Estimated by a model fitted to DFT

compound; space group; case; method; remark; result
monoclinic HfO2; P21/c; Si on Hf's site next to interstitial Co; ML-predicted HSE06; -; binding energy of the complex formed via Si_Hf(0) + Co_i(0) → Si_Hf–Co_i(0) 1.24 eV
α-Al2O3; -; barium atom occupying an aluminum site paired with substitutional sulfur on the oxygen sublattice; estimated HSE06; shallow levels aren't counted; E(+1/-1) − E_VBM 2.7 eV